Estimates, from a fitted model

# ML-estimated lattice parameter c [angstroms]; ML-estimated formation energy [eV/atom]; ML-estimated Debye temperature θ_D [kelvins]; ML-estimated CTE [10⁻⁶ K⁻¹]; ML-estimated elastic modulus [GPa]
SrPrAu (P6₃/mmc, no. 194): 6.92 -0.57 146 17.7 34.3
Er₀.₇₁Y₀.₂₉PO₄ (I4₁/amd, no. 141): 6.58 -3.40 513 6.0 164
Ta₂Fe₃Ge (P6₃/mmc, no. 194): 7.69 -0.27 391 8.8 283
TmCrS4 (I41/amd): 9.66 -1.32 305 9.8 84
Al₃WC₃ (P6₃/mmc, no. 194): 18.55 -0.25 614 6.9 322
BiGaNi (P-62m, no. 189): 4.977 -0.21 207 15.6 82
Mg2NiP2 (P-3m1): 8.60 -0.67 411 14.6 117
BaLiVF6 (P-31c): 9.14 -3.56 333 17.1 61
GdAgYb (P-62m, no. 189): 5.26 -0.26 150 18.3 43.0
Ce₂TeN₂ (I4/mmm, no. 139): 14.28 -1.75 295 11.1 125
LuPtAs (I4₁md, no. 109): 7.36 -1.21 232 10.5 131
CaSb₄Rh₆ (P-6m2, no. 187): 4.319 -0.62 286 11.4 155
Ca₀.₉Yb₀.₁Ni₀.₀₅₆P₂Os₁.₈₁₄ (I4/mmm, no. 139): 9.47 -0.71 320 9.5 183
BaDy2Fe2S7 (P42/mnm): 9.49 -1.65 273 12.2 73
Na₈SeN₂ (I4₁md, no. 109): 9.13 -0.37 323 31.3 41.6
Ba₂ScMoO₅.₇S₀.₃ (R-3m, no. 166): 13.75 -3.05 431 10.4 175
Ca₃MnC₃ (P6₃/m, no. 176): 6.15 -0.27 424 13.1 95
Dy₂Mn₃Ag₉As₇ (P-6, no. 174): 4.386 -0.34 215 17.5 80
Y₂Ni₁₂Bi₇ (P-6, no. 174): 5.32 -0.23 233 14.5 110
OBiTe (I4/mmm, no. 139): 13.85 -0.76 162 17.0 52
FCuGa (P6₃/mmc, no. 194): 8.62 -1.13 278 19.8 72
Re₄Mo₁₁O₂₄ (I4₁, no. 80): 9.15 -1.74 444 6.3 234
PrRhGe₃ (P6₃/mmc, no. 194): 10.21 -0.76 297 12.6 122
Al₀.₉₅₈Ga₀.₀₀₃₉Sb₀.₀₃₅₅Se₁.₀₀₂₆ (P6₃/mmc, no. 194): 16.89 -0.92 245 12.0 45.2